Neural-network predictions for materials that may not exist (not first-principles results)

[an ML model of the study of adsorption in HSE06 (starting from r2SCAN's structures)] Co₅B₂(11-1) (C2/c): HSE06 adsorption energy of H₂O = -0.7 eV
[ML-r2SCAN with HSE06 band edges] Ca₅Ge₃ on Si(110), with La segregated at the interface (remark: this method failed a lab check): φ_Bn = 0.5 eV
[ML-r²SCAN] ZnRh₂Y (P4/mmm): bulk modulus B_0 = 145 GPa
[ML-r2SCAN+rVV10 with HSE06 band edges] cadmium telluride (P6₃mc), substitutional nitrogen on the tellurium site, optimal growth conditions for forming the defect (remark: further charges may be stable): defect formation energy at mid-gap = 2.8 eV
[ML-r²SCAN] RhPtCuPr₂ (C2/c): rigidity modulus = 29 GPa
[ML-r2SCAN+rVV10] CuPd(110) on C(001) (diamond structure) (remark: this method failed a lab check): work of interfacial separation per unit area = 3.2 J m-2
[ML-r²SCAN] Ag₃RuSr (P4/nmm): predicted band gap = 0.0 eV
[ML-r²SCAN] Ni₅Ga₃₅CrZn₁₁Mg₂₈ (Pmm2): Drude plasma energy ħΩ_p = 4.0 eV
[ML-r2SCAN+rVV10] P42/nmc ZrO2(001) on P63/mmc MnAs(10-10) (remark: this method failed a lab check): interface separation energy = 0.7 J m-2
[ML-r2SCAN+rVV10] Bi₂Sr₄S₅O (R-3m), bismuth–sulfur anti-site defect pair, charge: 0: formation energy of a close antisite pair = 1.9 eV
[ML-r²SCAN] Rb18Ge5O4 (Pmm2): Drude plasma energy ħΩ_p = 1.2 eV
[ML-r2SCAN+rVV10 with HSE06 band edges] C₉H₇NO₄Zn (C2/c), hydrogen monovacancy (remark: further charges may be stable): ε(0/+) − E_v = 2.5 eV